Machine-learning estimates, not calculations

Task: estimate the ML-estimated r2SCAN+rVV10 result for P-3m1 PtSe2(0001) on P63/mmc C(0001).
Answer: work of separation 0.33 J/m²

Task: estimate the ML-estimated r2SCAN+rVV10 result for cubic Fe(111)/cubic BaNbO3(110).
Answer: work of separation 1.95 J/m²